Values estimated by a neural network for materials that may not exist (not calculations)

[ML-r2SCAN+rVV10] InGa2Cl7 (Pna21): hole effective mass = 7 m₀
[ML-r2SCAN with HSE06 band edges] ZnO(0001) covered by Hf2Si (remark: this method failed a lab check): n-type SBH = -0.5 eV
[ML-r2SCAN+rVV10] monoclinic Sr3ScInSb4 (strontium scandium indium antimonide) (Cc, No. 9): κL (avg., isotopically pure, 300 K, r2SCAN-BTE) = 1.0 W/m-K
[ML-r2SCAN with HSE06 band edges] tetragonal GeSiS4 (I-4, No. 82), F incorporated on the S sublattice (remark: further charges may be stable): transition level ε(0/+1) measured from the VBM = 1.8 eV
[ML-r2SCAN+rVV10] TaGaTeSe glass (atomic ratio Ta:Ga:Te:Se = 39:14:21:26) (remark: a learned potential made the glass): formation energy E_f = -0.4 eV/atom
[ML-r2SCAN] glassy FeTaK (atomic ratio Fe:Ta:K = 49:44:7) (remark: a learned potential made the glass; the modulus is about 15% above a fully relaxed glass's): Young's modulus = 96 GPa
[ML-HSE06] Li3GaF6 (Pna21), O on F's site (remark: further charges may be stable): transition level ε(0/+1) measured from the VBM = 1.9 eV
[ML-r2SCAN with HSE06 band edges] BeTe(110) covered by LaIr2 (remark: this method failed a lab check): n-type SBH = 1.6 eV
[ML-r2SCAN with HSE06's shift] GeSbS glass (atomic ratio Ge:Sb:S = 28:21:51) (remark: a learned potential made the glass; this method failed a lab check): estimated Tauc optical gap = 1.1 eV
[ML-r2SCAN+rVV10] tetragonal Sc-Pt-Hg compound Sc2PtHg2 (112) (I4/mmm, No. 139): E_vac − EF = 3.8 eV
[ML-r2SCAN with HSE06 band edges] orthorhombic Hf2WO12N2 (Pbcn, No. 60), Ag incorporated on the O sublattice (remark: further charges may be stable): transition level ε(0/+1) measured from the VBM = 3.1 eV
[ML-HSE06 + SOC] Zn0.4375Mg0.5625Te/Hg0.4375Zn0.5625Te on ZnTe(001) (remark: this method failed a lab check): valence band offset Ev(Zn0.4375Mg0.5625Te) − Ev(Hg0.4375Zn0.5625Te) = -0.7 eV
[ML-r2SCAN] trigonal Mo3S (molybdenum sulfide) (P312, No. 149) (remark: without LO-TO splitting): highest optical phonon frequency at Γ = 360 cm^-1
[ML-r2SCAN with HSE06 band edges] Mg5CdO6 (C2/m), Li on Cd's site (remark: further charges may be stable): transition level ε(−1/0) measured from the VBM = 0.7 eV
[ML-r2SCAN+rVV10] triclinic CuS2Ce2N2 (10-1) (P-1, No. 2): γ_surf = 0.9 J m-2
[ML-r2SCAN with HSE06's shift] ZnSbTeSe glass (atomic ratio Zn:Sb:Te:Se = 28:17:29:26) (remark: a learned potential made the glass; this method failed a lab check): estimated Tauc optical gap = 1.2 eV